Calculated results with some random noise added

| compound | space group | system | theory | result |
|---|---|---|---|---|
| α-quartz GeO₂ | - | migration of the bromine interstitial, q=-1 | approximate r²SCAN | migration barrier (along [0 0 1]) 0.45 eV |
| monoclinic ZrO2 | P21/c | La on Zr's site next to Ta on Zr's site | approximate HSE | transition level above valence band (+1/0) 0.52 eV |